# Values estimated by a neural network for possibly hypothetical materials (not first-principles results)

When GdAlO₃(100) grown on FeSe₂(001) is calculated with ML-r2SCAN+rVV10 with HSE06 band edges (remark: 4f levels left out), the VBO (GdAlO₃ − FeSe₂) is -2.84 eV.
When BaCl₂(001) grown on CdSnAs₂(101) is calculated with ML-r2SCAN+rVV10 with HSE06 band edges, the VBO (BaCl₂ − CdSnAs₂) is -2.88 eV.
When Cr₂O₃(101̄1) grown on BaMg₂Sb₂(101̄1) is calculated with ML-r2SCAN+rVV10 with HSE06 band edges, the VBO (Cr₂O₃ − BaMg₂Sb₂) is -2.58 eV.
We ran ML-r2SCAN+rVV10 with HSE06 band edges on P-4m2 AlGaAs2(112) [zincblende (110)] on I4/mmm Ca4P2O(001) and found that its VBO (AlGaAs₂ − Ca₄P₂O) is 0.25 eV.
When SrCaSn(100) grown on trigonal SiO₂(011̄1), fit 2 is calculated with ML-r2SCAN+rVV10 with HSE06 band edges, the VBO (SrCaSn − SiO₂) is 5.78 eV.
When InGaZnO₄(112̄0) grown on Ba₂TiO₄(101̄) is calculated with ML-r2SCAN+rVV10 with HSE06 band edges, the VBO (InGaZnO₄ − Ba₂TiO₄) is 0.16 eV.
When I41/a CaWO4(001) on I41/a ZrGeO4(103) is calculated with ML-r2SCAN+rVV10 with HSE06 band edges, the VBO (CaWO₄ − ZrGeO₄) is -0.69 eV.
We ran ML-r2SCAN+rVV10 with HSE06 band edges on Ca₄As₂O(001) grown on NaInSe₂(101̄1) and found that its VBO (Ca₄As₂O − NaInSe₂) is 1.51 eV.